Approximate values from a learned model for known or invented materials (not simulated directly)

ML-DFT-r2SCAN gives Y3VFe3Si2Sn3Ir5 (Pm, #6) a B/G ratio of 2.6.
ML-DFT-r2SCAN gives La2NiS (Cmcm, #63) a C13 of 56 GPa.
ML-DFT-r2SCAN gives Sr3BP3 (P6_3/mmc, #194) a C33 of 82 GPa.
ML-DFT-r2SCAN predicts that CoGe3Ir4Pd14 (P-3m1) has a product of bulk resistivity and mean free path (ρ0λ) along the optimal axis of 12 ×10⁻¹⁶ Ω m².
ML-DFT-r2SCAN gives Sc3CoC3 (Cmcm, #63) a product of bulk resistivity and mean free path (ρ0λ) along the optimal axis of 17 ×10⁻¹⁶ Ω m².
ML-r²SCAN+rVV10 predicts that NaLiPaBr6 (P-31c, #163) has a predicted smallest valence-to-conduction band separation at the same k-point of 1.2 eV.
ML-r²SCAN shifted to the HSE06 gap gives Li4ZrNiF12 (P4_2/mnm, #136) a birefringence Δn at 589 nm of 0.04.
ML-DFT-r2SCAN gives Ta4NbMoW16 (P6_3/mmc, #194) a minimum plasma frequency of 5.2 eV.